Machine-learning estimates, not calculations

* Pnma SnS(100) on Cmm2 V2MoO8(010): surrogate r2SCAN+rVV10 ideal work of separation 0.8 J m⁻²
* orthorhombic YCuS2(101) grown on rhombohedral RbTmS2(10-11): surrogate r2SCAN+rVV10 ideal work of separation 0.7 J m⁻²
* hexagonal GaS(0001) grown on monoclinic Cu2GeS3(010): surrogate r2SCAN+rVV10 ideal work of separation 0.2 J m⁻²
* hexagonal NbAu2(10-11) grown on cubic ErAuSn(110): surrogate r2SCAN+rVV10 (remark: this method failed a lab check: work of separation) ideal work of separation 2.8 J m⁻²
* Fm-3m SnF3(110) on C2/m BaBiO3(10-1): surrogate r2SCAN+rVV10 ideal work of separation 1.6 J m⁻²
* orthorhombic SrSn(111) grown on hexagonal ScB2(10-11): surrogate r2SCAN+rVV10 ideal work of separation 1.5 J m⁻²
* I41/amd WB(001) on Pm-3m TiTc(100): surrogate r2SCAN+rVV10 ideal work of separation 6.2 J m⁻²
* cubic Na2S(110) grown on hexagonal GaS(0001): surrogate r2SCAN+rVV10 ideal work of separation 0.3 J m⁻²
* tetragonal TiAl(101) grown on cubic LaMg(110): surrogate r2SCAN+rVV10 ideal work of separation 2.3 J m⁻²
* tetragonal HfH2(101) grown on orthorhombic Bi2S3(100): surrogate r2SCAN+rVV10 (remark: this method failed a lab check: work of separation) ideal work of separation 1 J m⁻²
* tetragonal MoSi2(101) grown on hexagonal TaB2(10-11): surrogate r2SCAN+rVV10 ideal work of separation 3.7 J m⁻²
* B2 TbMg(100) grown on cubic Ca(110): surrogate r2SCAN+rVV10 ideal work of separation 1.5 J m⁻²
* hexagonal Mg(10-10) grown on rhombohedral GaF3(01-12): surrogate r2SCAN+rVV10 (remark: this method failed a lab check: work of separation) ideal work of separation 2.1 J m⁻²
* I4/mmm TaNi2(001) on P6/mmm MgB2(10-11): surrogate r2SCAN+rVV10 ideal work of separation 3.8 J m⁻²
* monoclinic Hf2Te(001) grown on A15 Nb3Au(100): surrogate r2SCAN+rVV10 ideal work of separation 2.2 J m⁻²
* tetragonal W2B(211) grown on cubic AgBr(100): surrogate r2SCAN+rVV10 (remark: this method failed a lab check: work of separation) ideal work of separation 1.6 J m⁻²
* hexagonal Sc5Ge3(10-10) grown on L21 Co2FeAl(110): surrogate r2SCAN+rVV10 ideal work of separation 3.5 J m⁻²
* perovskite Ti3AlC(110) grown on cubic HoTe(100): surrogate r2SCAN+rVV10 ideal work of separation 2.3 J m⁻²
* Pnnm In4Te3(010) on F-43m ScPdSb(100): surrogate r2SCAN+rVV10 ideal work of separation 0.7 J m⁻²
* tetragonal ZrAl3(101) grown on CsCl-type TmTl(100): surrogate r2SCAN+rVV10 ideal work of separation 2.6 J m⁻²
* fcc Rh(100) grown on orthorhombic LaInO3(100): surrogate r2SCAN+rVV10 (remark: this method failed a lab check: work of separation) ideal work of separation 2.1 J m⁻²
* hexagonal MgB2(0001) grown on orthorhombic CsCuO(100): surrogate r2SCAN+rVV10 (remark: this method failed a lab check: work of separation) ideal work of separation 0.9 J m⁻²
* TiC(110)/Al(111) interface: surrogate r2SCAN+rVV10 (remark: this method has passed no lab check, and failed one on pairs that react) ideal work of separation 3.8 J m⁻²
* Fm-3m TaN(100) on P42/mnm NiF2(100): surrogate r2SCAN+rVV10 (remark: this method failed a lab check: work of separation) ideal work of separation 1.4 J m⁻²
* MoN(0001)/Ir(001) interface: surrogate r2SCAN+rVV10 (remark: this method has passed no lab check, and failed one on pairs that react) ideal work of separation 4 J m⁻²
* orthorhombic MgB4(100) grown on trigonal Se(10-10): surrogate r2SCAN+rVV10 ideal work of separation 0.9 J m⁻²
* Pm-3m Ni3Si(110) on Pn-3m Cu2O(110): surrogate r2SCAN+rVV10 (remark: this method failed a lab check: work of separation) ideal work of separation 3.1 J m⁻²
* orthorhombic InGaN2(110) [wurtzite (10-10)] grown on fluorite ThO2(111): surrogate r2SCAN+rVV10 ideal work of separation 1 J m⁻²
* Cmcm Hf3AlN(001) on P-3m1 PtSe2(0001): surrogate r2SCAN+rVV10 ideal work of separation 1.9 J m⁻²
* hcp Er(0001) grown on orthorhombic CoGe2(110): surrogate r2SCAN+rVV10 ideal work of separation 3.6 J m⁻²
* Pnma YCuS2(001) on P63mc ZnS(0001)A: surrogate r2SCAN+rVV10 ideal work of separation 1 J m⁻²
* P4/nmm LaSF(001) on Fd-3m ZnGa2O4(100): surrogate r2SCAN+rVV10 ideal work of separation 2 J m⁻²